glassy Y0.72La0.16Ti0.12Ox by ML-r²SCAN+rVV10 (remark: a learned potential made the glass) → density 5.2 g/cm³
amorphous Hf33K20Te26Se21 by ML-r²SCAN+rVV10 (remark: a learned potential made the glass) → density 6.9 g/cm³
melt-quenched amorphous Fe–Co–B (83 at.% Fe, 9 at.% Co and 8 at.% B) by ML-r2SCAN (remark: a learned potential made the glass) → density 7.6 g/cm³
glassy silicon boron aluminum oxynitride (Si0.49B0.32Al0.19O0.836N0.606) by ML-r²SCAN+rVV10 (remark: a learned potential made the glass) → density 2.5 g/cm³
glassy Ta0.52Y0.4La0.08Ox by ML-r²SCAN+rVV10 (remark: a learned potential made the glass) → density 7.0 g/cm³
amorphous Al38Zr38La24 oxide by ML-r²SCAN+rVV10 (remark: a learned potential made the glass) → density 5.0 g/cm³
amorphous Al38Zr37Hf25 oxide by ML-r²SCAN+rVV10 (remark: a learned potential made the glass) → density 5.9 g/cm³
glassy Ge–Sb–Te–S (24 at.% Ge, 6 at.% Sb, 24 at.% Te and 46 at.% S) by ML-r²SCAN+rVV10 (remark: a learned potential made the glass) → density 3.8 g/cm³
amorphous Al52Zr33Hf9Si6 oxynitride with 46% N by ML-r²SCAN+rVV10 (remark: a learned potential made the glass) → density 4.8 g/cm³
melt-quenched amorphous Ni–Ti–Zr–B (74 at.% Ni, 10 at.% Ti, 5 at.% Zr and 11 at.% B) by ML-r2SCAN (remark: a learned potential made the glass) → density 8.1 g/cm³
melt-quenched amorphous Ti–Co (55 at.% Ti and 45 at.% Co) by ML-r2SCAN (remark: a learned potential made the glass) → density 6.4 g/cm³
glassy Hf0.49Ta0.28Sc0.23Ox by ML-r²SCAN+rVV10 (remark: a learned potential made the glass) → density 8.0 g/cm³
glassy hafnium silicon oxynitride (Hf0.95Si0.05O1.581N0.279) by ML-r²SCAN+rVV10 (remark: a learned potential made the glass) → density 9.4 g/cm³
amorphous In30Ga29Si27Ca14 oxide by ML-r²SCAN+rVV10 (remark: a learned potential made the glass) → density 4.6 g/cm³
glassy In0.58Zn0.29W0.13Ox by ML-r²SCAN+rVV10 (remark: a learned potential made the glass) → density 6.7 g/cm³
amorphous Sn35Zn32Ga33 oxide by ML-r²SCAN+rVV10 (remark: a learned potential made the glass) → density 5.9 g/cm³